Surrogate-model predictions

germanium, B at a site normally held by Ge with one F atom in an interstitial position as its nearest neighbour; estimated HSE06; binding energy, neutral complex from neutral partners: 0.96 eV
B3 AlAs, nearest-neighbor pair of a vacancy on the arsenic site and a W_Al substitution; ML-estimated HSE06 (remark: shallow levels aren't counted); +2/+1 level below the conduction band minimum: 1.32 eV